Estimates for ideal, clean interfaces

Ir2P(110) on top of Ga2Se3(010) by surrogate r2SCAN+rVV10 (remark: this method failed a lab check: work of separation) => work of separation 1.6 J/m^2
LaRh(010) on top of Ti5Si3(10-10) by surrogate r2SCAN+rVV10 => work of separation 2.64 J/m^2
ZrGe(001) on top of KMgH3(100) by surrogate r2SCAN+rVV10 (remark: this method failed a lab check: work of separation) => work of separation 0.58 J/m^2
K2PtCl6(100) on top of BaTiF6(01-12) by surrogate r2SCAN+rVV10 => work of separation 0.18 J/m^2
P63/mmc Sr(0001) on Cmcm MgTi2O5(001) by surrogate r2SCAN+rVV10 (remark: this method failed a lab check: work of separation) => work of separation 1.67 J/m^2
CaTi2O4(021) on top of rhombohedral MoS2(0001) by surrogate r2SCAN+rVV10 (remark: this method failed a lab check: work of separation) => work of separation 1.59 J/m^2
Pt2Te3(0001) on top of rhombohedral LaAlO3(0001) by surrogate r2SCAN+rVV10 (remark: this method failed a lab check: work of separation) => work of separation 0.32 J/m^2
HfSi2(001) on top of IrGe(011) by surrogate r2SCAN+rVV10 => work of separation 2.74 J/m^2
Ta4AlC3(0001) on top of Pd3Sn(111) by surrogate r2SCAN+rVV10 => work of separation 4.21 J/m^2
ScNi2(100) on top of Nb(100) by surrogate r2SCAN+rVV10 => work of separation 4.5 J/m^2
V3B2(201) on top of CaZrO3(100) by surrogate r2SCAN+rVV10 (remark: this method failed a lab check: work of separation) => work of separation 2.6 J/m^2
Fm-3m Co2MnSi(111) on P-6m2 InSe(0001) by surrogate r2SCAN+rVV10 (remark: this method failed a lab check: work of separation) => work of separation 1.51 J/m^2